# A fitted model's guesses (not simulated directly)

Calculations on amorphous Zr0.68N0.32 with ML-r2SCAN (remark: a learned potential made the glass) yield a ρ of 6.5 g/cm³.
With ML-r2SCAN, we obtain for amorphous Si50Sr31Al19 oxynitride with 14% N (remark: a learned potential made the glass) a form. energy of -2.8 eV/atom.
Calculations on a Ti-for-Al substitution (Ti_Al) in Rh2O3(II)-type Al2O3 with ML-r²SCAN with HSE06 band edges (remark: further charges may be stable) yield a (0/-) defect level above the top of the valence band of 6.3 eV.
Calculations on C3H7N3O4S (space group P21/c, No. 14) with ML-r²SCAN+rVV10 yield an effective mass of electrons of 7 m_0.
Calculations on Mg7Zn8AlOF31 (space group Cmm2, No. 35) with ML-r²SCAN+rVV10 yield an effective mass of electrons of 0.5 m_0.
With ML-r²SCAN+rVV10 with HSE06 band edges, we obtain for the ScAuSn (110)/cubic LaAlO3 (100) heterointerface a valence-band edge of the film above that of the substrate of 4.2 eV.
With ML-r2SCAN, we obtain for the interface between largely disordered NbZr and Al2O3 (remark: a learned potential made the glass) an unrelaxed Wad of 3.9 J/m^2.
Calculations on amorphous Ge0.33Sb0.12Te0.26Se0.29 with an ML model of a learned potential yield a ρ of 5.1 g/cm³.
Calculations on K2Co2AgAs7 (space group Cmcm, No. 63) with ML-r2SCAN yield a modulus of rigidity of 24 GPa.
Calculations on the (011) surface of SiC3H9Cl (space group P21/m) with ML-r²SCAN+rVV10 yield an ionization potential (IP) of 6.8 eV.
With ML-r²SCAN+rVV10 with HSE06 band edges, we obtain for a Sr-for-Y substitution (Sr_Y) in ZnY2Se2S2 (space group P1, No. 1) (Δμ at the growth limit of lowest defect ΔHf) (remark: further charges may be stable) a defect formation energy at mid-gap of 0.6 eV.
Calculations on Sm2Sc2BeSiO (space group C2/m, No. 12) with ML-r2SCAN yield a modulus of rigidity of 56 GPa.
With ML-r2SCAN, we obtain for AgZnF5 (space group C2/c, No. 15) a predicted energy gap of 0.6 eV.
With ML-r2SCAN, we obtain for Sr4GeN4 (space group P4mm) an effective mass of electrons of 0.3 m_0.
Calculations on the (0 0 1) MgSb surface (space group P4/nmm, No. 129) with ML-r2SCAN yield a surface energy of 0.3 J/m^2.
With ML-r²SCAN+rVV10 with HSE06 band edges, we obtain for the Li2Te (111)/MgTi2O5 (001) heterointerface a valence-band edge of the film above that of the substrate of 2.6 eV.